Machine-learning estimates, not calculations

Tl(0001)/Ca-terminated orthorhombic perovskite-type CaTiO$_3$(010) interface by ML-r2SCAN+rVV10 (remark: this method failed a lab check: a work of adhesion's change between two substrates) => work of separation 0.48 J/m²
hexagonal AlB$_2$(0001) grown on α-SrUO$_4$(01$\bar{1}$2) by ML-r2SCAN+rVV10 (remark: this method failed a lab check: work of separation) => work of separation 1.96 J/m²
rhombohedral BaTiF$_6$(10$\bar{1}$0) grown on orthorhombic ZnSiN$_2$(010) by ML-r2SCAN+rVV10 => work of separation 1.47 J/m²
I4/mcm Co2B(110) on P6/mmm VB2(10-11) by ML-r2SCAN+rVV10 => work of separation 4.51 J/m²
Fm-3m PtSn2(111) on P63/mmc BN(0001) by ML-r2SCAN+rVV10 (remark: this method failed a lab check: work of separation) => work of separation 0.28 J/m²
rock-salt ErAs(100) grown on anti-ThCr2Si2-type La$_2$BiO$_2$(101) by ML-r2SCAN+rVV10 => work of separation 0.95 J/m²
orthorhombic Ta$_3$N$_5$(110) grown on trigonal SrSb$_2$O$_6$(10$\bar{1}$2) by ML-r2SCAN+rVV10 => work of separation 1.6 J/m²
CuAu(101) on Sr2TiO4(001) (K2NiF4 structure) by ML-r2SCAN+rVV10 (remark: this method failed a lab check: a work of adhesion's change between two substrates) => work of separation 0.89 J/m²
rhombohedral NaYS$_2$(10$\bar{1}$4) grown on monoclinic ZrO$_2$(111) by ML-r2SCAN+rVV10 => work of separation 0.84 J/m²
orthorhombic RbO(011) grown on monoclinic BiVO$_4$(11$\bar{1}$) by ML-r2SCAN+rVV10 => work of separation 0.59 J/m²
rutile IrO$_2$(100) grown on cubic KHgF$_3$(110) by ML-r2SCAN+rVV10 (remark: this method failed a lab check: work of separation) => work of separation 1.77 J/m²
hexagonal WSe$_2$(0001) grown on tetragonal SmSF(001) by ML-r2SCAN+rVV10 => work of separation 0.27 J/m²
Pu2C3-type Y$_2$C$_3$(100) grown on orthorhombic Cs$_2$Se$_3$(010) by ML-r2SCAN+rVV10 (remark: this method failed a lab check: work of separation) => work of separation 1.42 J/m²
TaN(10$\bar{1}$0) [P$\bar{6}$m2] grown on tetragonal Ta$_2$B(001) by ML-r2SCAN+rVV10 => work of separation 4.23 J/m²
bcc Na(110) grown on orthorhombic Zr$_2$Se(110) by ML-r2SCAN+rVV10 => work of separation 0.99 J/m²
Pu2C3-type Y$_2$C$_3$(110) grown on antiperovskite Ti$_3$InN(100) by ML-r2SCAN+rVV10 => work of separation 2.51 J/m²
tetragonal Nb$_4$O$_5$(100) grown on monoclinic LaTaO$_4$(100) by ML-r2SCAN+rVV10 (remark: this method failed a lab check: work of separation) => work of separation 1.72 J/m²
cubic SrF$_2$(110) grown on cubic Cs$_2$TeCl$_6$(110) by ML-r2SCAN+rVV10 => work of separation 0.19 J/m²
trigonal PtSe$_2$(0001) grown on cubic Ba$_3$SnO(111) by ML-r2SCAN+rVV10 => work of separation 1.44 J/m²
β-Mn-type Mo$_3$Al$_2$C(100) grown on orthorhombic TiSi(110) by ML-r2SCAN+rVV10 => work of separation 3.51 J/m²
Al(111)/molybdenum disilicide-type WSi$_2$(110) interface by ML-r2SCAN+rVV10 (remark: this method has passed no lab check, and failed one on pairs that react) => work of separation 2.84 J/m²
I4/mmm ZrH2(101) on P-3m1 MgAl2C2(0001) by ML-r2SCAN+rVV10 (remark: this method failed a lab check: work of separation) => work of separation 2.47 J/m²
Pm-3m VIr3(100) on Immm Rb2PtS2(001) by ML-r2SCAN+rVV10 (remark: this method failed a lab check: work of separation) => work of separation 0.64 J/m²
tetragonal MnIr(110) grown on tetragonal Sm$_2$O$_2$Te(103) by ML-r2SCAN+rVV10 (remark: this method failed a lab check: work of separation) => work of separation 1.79 J/m²
hexagonal Nb$_2$GaC(10$\bar{1}$0) grown on rutile RuO$_2$(100) by ML-r2SCAN+rVV10 => work of separation 2.7 J/m²
hexagonal Ti(0001) grown on monoclinic ScNbO$_4$(010) by ML-r2SCAN+rVV10 (remark: this method failed a lab check: work of separation) => work of separation 2.91 J/m²
P21/c MoO2(010) on P4/mmm FeNi(101) by ML-r2SCAN+rVV10 => work of separation 2.28 J/m²
monoclinic NbSe$_3$(001) grown on scheelite-type SrZnF$_4$(101) by ML-r2SCAN+rVV10 (remark: this method failed a lab check: work of separation) => work of separation 0.49 J/m²
tetragonal Ta$_2$B(001) grown on hexagonal Mg(0001) by ML-r2SCAN+rVV10 => work of separation 2.51 J/m²
orthorhombic PtSi(100) grown on rhombohedral Sb$_2$TeSe$_2$(0001) by ML-r2SCAN+rVV10 (remark: this method failed a lab check: work of separation) => work of separation 0.59 J/m²
P-4m2 AlInP2(001) [zincblende (100)] on Fd-3m ZnAl2O4(100) by ML-r2SCAN+rVV10 => work of separation 1.88 J/m²
cubic LaRh$_2$(110) grown on hexagonal Ni$_3$N(10$\bar{1}$1) by ML-r2SCAN+rVV10 => work of separation 3.55 J/m²